Task: estimate the ML-r²SCAN+rVV10 with HSE06 band edges result for the BaF₂(110)–CuZn(110) interface.
Answer: ΦBn 3.7 eV